# Output of a DFT surrogate for possibly hypothetical materials

Within ML-r2SCAN+rVV10, BaSi2S5 [Fd-3m] is found to have an effective mass of electrons of 1.01 mₑ.
YSiO4·Ti2O [C2/c] was studied in ML-r²SCAN, where its effective mass of electrons equals 2.52 mₑ.
AsCl2PSr4 [R-3m] was studied in ML-r2SCAN+rVV10, where its effective mass of electrons equals 0.45 mₑ.
Cs4Rb3NaF8 (cesium rubidium sodium fluoride) [Pccm] was studied in ML-r2SCAN+rVV10, where its effective mass of electrons equals 0.48 mₑ.